Estimated by a model fitted to DFT

formula	theory	remark	interfacial work of separation [J/m²]
cubic Cu3Au (110) deposited on cubic germanium (100)	ML-estimated r²SCAN+rVV10	this method failed a lab check: work of separation	2.2
MAX-phase Ti2AlN (10-10) deposited on rhombohedral RbLuS2 (0001)	ML-estimated r²SCAN+rVV10	this method failed a lab check: work of separation	0.2
C15 YPt2 (110) deposited on cubic sodium chloride (110)	ML-estimated r²SCAN+rVV10	this method failed a lab check: work of separation	0.7
Cmcm YSi(001) on Pm-3m YPt3(111)	ML-estimated r²SCAN+rVV10	-	2.9
P21/c MoO2(10-1) on P-3m1 AgScSe2(10-12)	ML-estimated r²SCAN+rVV10	this method failed a lab check: work of separation	1
R-3c Zr3O(0001) on P-3m1 PtSe2(0001)	ML-estimated r²SCAN+rVV10	-	2.3
P-3m1 CaMg2As2(0001) on F-43m GaP(111)A	ML-estimated r²SCAN+rVV10	-	1
orthorhombic Cu3Sn (100) deposited on orthorhombic IrGe (001)	ML-estimated r²SCAN+rVV10	-	2.5
L12 CuAu3 (100) deposited on rhombohedral SmSI (0001)	ML-estimated r²SCAN+rVV10	this method failed a lab check: work of separation	0.5
FeB-type zirconium monogermanide (010) deposited on hexagonal tantalum diboride (0001)	ML-estimated r²SCAN+rVV10	-	3.7
fcc platinum (100) deposited on 1T-PdTe2 (0001)	ML-estimated r²SCAN+rVV10	-	2.6
hexagonal scandium monotelluride (10-10) deposited on orthorhombic CaAg (010)	ML-estimated r²SCAN+rVV10	-	0.6
gold (111)/titanium carbide (001) interface	ML-estimated r²SCAN+rVV10	this method has passed no lab check, and failed one on pairs that react	1.8
ZrSi2-type hafnium digermanide (010) deposited on pyrochlore lanthanum zirconate (110)	ML-estimated r²SCAN+rVV10	this method failed a lab check: work of separation	1.6
tetragonal SrCu2O2 (100) deposited on monoclinic niobium pentoxide (100)	ML-estimated r²SCAN+rVV10	-	1.6
L12 ThRh3 (110) deposited on tetragonal tin (100)	ML-estimated r²SCAN+rVV10	-	3.6
cubic strontium oxide (100) deposited on tetragonal silver hexafluorotantalate (001)	ML-estimated r²SCAN+rVV10	-	1
MAX-phase Ti2GaN (0001) deposited on cubic ScPt3 (100)	ML-estimated r²SCAN+rVV10	-	5.7
Pna21 MgGeN2(010) on Pnma LaGaO3(100)	ML-estimated r²SCAN+rVV10	-	1.7
orthorhombic Rb2Se3 (110) deposited on trigonal hafnium diselenide (0001)	ML-estimated r²SCAN+rVV10	-	0.3
cubic dititanium carbide (100) deposited on B2 YAg (110)	ML-estimated r²SCAN+rVV10	-	2.5
body-centered tetragonal indium (110) deposited on cubic scandium nitride (100)	ML-estimated r²SCAN+rVV10	this method failed a lab check: work of separation	0.9
orthorhombic Ta5B6 (010) deposited on cubic cadmium sulfide (110)	ML-estimated r²SCAN+rVV10	this method failed a lab check: work of separation	1.7
hexagonal technetium (10-10) deposited on bcc chromium (110)	ML-estimated r²SCAN+rVV10	-	4.8
cubic scandium monoselenide (100) deposited on cubic scandium fluoride (110)	ML-estimated r²SCAN+rVV10	this method failed a lab check: work of separation	0.8
C15 NdMg2 (111) deposited on cubic sodium sulfide (111)	ML-estimated r²SCAN+rVV10	this method failed a lab check: work of separation	0.6
C2/c Cu6Sn5(100) on Fm-3m BaTe(100)	ML-estimated r²SCAN+rVV10	this method failed a lab check: work of separation	0.8
tetragonal Hf3Si2 (100) deposited on β-Ta2N (11-2-1)	ML-estimated r²SCAN+rVV10	-	3.8
orthorhombic zirconium monosilicide (010) deposited on A15 Nb3Au (100)	ML-estimated r²SCAN+rVV10	-	4.1
orthorhombic dicalcium stannide (001) deposited on hexagonal molybdenum ditelluride (0001)	ML-estimated r²SCAN+rVV10	-	0.6
cerium (111)/hafnium silicate (101) interface	ML-estimated r²SCAN+rVV10	this method failed a lab check: a work of adhesion's change between two substrates	2.1
Pnma SrZnO2(100) on R-3 MgPSe3(0001)	ML-estimated r²SCAN+rVV10	-	0.3